{"compound": "tetragonal RbAgSnCl4", "space_group": "I-42d, no. 122", "method": "ML-r2SCAN", "electron band mass [m_0]": 1.0}
{"compound": "monoclinic Ca4AlTaO8", "space_group": "P2_1/c, no. 14", "system": "W substituting for Ta (WTa)", "method": "ML-r2SCAN with HSE06 band edges", "remark": "further charges may be stable", "charge-state transition level (0/−1) referenced to the VBM [eV]": 4.5}